Formula & Symmetry & Theory & Double refraction for 589 nm light \\
\hline
Na$_2$Sn(PO$_4$)$_2$ & P$\bar{3}$, no. 147 & ML-r2SCAN shifted to the HSE06 gap & 0.0119 \\